A fitted model's guesses for known or invented materials (not first-principles results)

formula; functional; minimum atom–atom distance between film and substrate [Å]
R-3m PtCoO2(0001) on I4/m Nb5Te4(110); ML-r2SCAN+rVV10; 2.4